Values estimated by a neural network (not calculations).

Q: What does ML-r²SCAN give for Si–Zn–O glass (30.1 at.% Si, 4.9 at.% Zn and 65 at.% O) (remark: a learned potential made the glass)?
A: The estimated Eg (with band tails) is 4.39 eV.

Task: estimate the ML-r²SCAN+D3 result for GaGeSiTe glass (atomic ratio Ga:Ge:Si:Te = 17:24:6:53) (remark: a learned potential made the glass).
Answer: estimated band gap excluding tail states 1.13 eV

Task: estimate the ML-r²SCAN result for Si–Al–Y–Ti–O–N glass (23.2 at.% Si, 7.9 at.% Al, 5.9 at.% Y, 2.4 at.% Ti, 38.9 at.% O and 21.9 at.% N) (remark: a learned potential made the glass).
Answer: estimated Eg (with band tails) 2.53 eV

Task: estimate the ML-r²SCAN result for Al–Sc–La–O glass (20.4 at.% Al, 11.2 at.% Sc, 8.4 at.% La and 60 at.% O) (remark: a learned potential made the glass).
Answer: estimated Eg (with band tails) 4.13 eV

Task: estimate the ML-r²SCAN result for amorphous Si48Sr33Mg19 oxynitride with 25% N (remark: a learned potential made the glass).
Answer: estimated Eg (with band tails) 3.11 eV

Q: What does ML-HSE06 give for GeSiSeS glass (atomic ratio Ge:Si:Se:S = 28:10:36:26) (remark: a learned potential made the glass)?
A: The estimated band gap excluding tail states is 2.47 eV.

Task: estimate the ML-HSE06 result for GeSbTeSe glass (atomic ratio Ge:Sb:Te:Se = 8:14:55:23) (remark: a learned potential made the glass).
Answer: estimated band gap excluding tail states 1.36 eV

Q: What does ML-r²SCAN give for Si–La–O glass (21.7 at.% Si, 13.9 at.% La and 64.3 at.% O) (remark: a learned potential made the glass)?
A: The estimated Eg (with band tails) is 4.57 eV.

Q: What does ML-r²SCAN give for Si–Sr–La–Mg–O–N glass (18.8 at.% Si, 11.3 at.% Sr, 6.7 at.% La, 5 at.% Mg, 47.2 at.% O and 11.1 at.% N) (remark: a learned potential made the glass)?
A: The estimated Eg (with band tails) is 3.27 eV.

Q: What does ML-HSE06 give for SbTeSe glass (atomic ratio Sb:Te:Se = 9:37:54) (remark: a learned potential made the glass)?
A: The estimated band gap excluding tail states is 1.40 eV.

Q: What does ML-r²SCAN give for Y–Al–Si–Mg–O glass (16.1 at.% Y, 16.1 at.% Al, 5.1 at.% Si, 2 at.% Mg and 60.6 at.% O) (remark: a learned potential made the glass)?
A: The estimated Eg (with band tails) is 4.32 eV.

Q: What does ML-r²SCAN give for Al–Si–Ti–O glass (16.6 at.% Al, 14.4 at.% Si, 5.1 at.% Ti and 63.9 at.% O) (remark: a learned potential made the glass)?
A: The estimated Eg (with band tails) is 3.11 eV.

Task: estimate the ML-HSE06 result for amorphous Si83Mg17 oxynitride with 38% N (remark: a learned potential made the glass).
Answer: estimated Eg (with band tails) 4.43 eV

Q: What does ML-r²SCAN+D3 give for GaGeSiSe glass (atomic ratio Ga:Ge:Si:Se = 18:9:10:63) (remark: a learned potential made the glass)?
A: The estimated band gap excluding tail states is 1.86 eV.

Task: estimate the ML-r²SCAN result for amorphous Al56Ta27Si17 oxide (remark: a learned potential made the glass).
Answer: estimated Eg (with band tails) 3.86 eV

Task: estimate the ML-r²SCAN+D3 result for amorphous Ge47Si10S43 (remark: a learned potential made the glass).
Answer: estimated band gap excluding tail states 1.51 eV

Q: What does ML-r²SCAN+D3 give for SiAsTeSe glass (atomic ratio Si:As:Te:Se = 9:48:10:33) (remark: a learned potential made the glass)?
A: The estimated band gap excluding tail states is 1.52 eV.

Task: estimate the ML-r²SCAN+D3 result for amorphous S30Si16Te40Se14 (remark: a learned potential made the glass).
Answer: estimated band gap excluding tail states 1.36 eV

Task: estimate the ML-HSE06 result for Mg–Ge–Al–O glass (26 at.% Mg, 13.2 at.% Ge, 3.4 at.% Al and 57.4 at.% O) (remark: a learned potential made the glass).
Answer: estimated Eg (with band tails) 4.58 eV

Task: estimate the ML-HSE06 result for SiSbTeSe glass (atomic ratio Si:Sb:Te:Se = 24:5:58:13) (remark: a learned potential made the glass).
Answer: estimated band gap excluding tail states 1.76 eV

Q: What does ML-HSE06 give for amorphous As44Ga17S27Se12 (remark: a learned potential made the glass)?
A: The estimated band gap excluding tail states is 2.02 eV.

Q: What does ML-HSE06 give for amorphous As16Si3Se81 (remark: a learned potential made the glass)?
A: The estimated band gap excluding tail states is 2.21 eV.

Q: What does ML-HSE06 give for GeSiTe glass (atomic ratio Ge:Si:Te = 24:13:63) (remark: a learned potential made the glass)?
A: The estimated band gap excluding tail states is 1.38 eV.

Task: estimate the ML-r²SCAN result for Si–La–Sr–O–N glass (33.2 at.% Si, 3.9 at.% La, 1.5 at.% Sr, 36.8 at.% O and 24.6 at.% N) (remark: a learned potential made the glass).
Answer: estimated Eg (with band tails) 3.30 eV